Y5Ti3N9 (Cmce); ML-DFT (r2SCAN); formation enthalpy: -1.83 eV/atom
orthorhombic Al<sub>7</sub>RhY<sub>3</sub> (No. 38); ML-DFT (r2SCAN); formation enthalpy: -0.63 eV/atom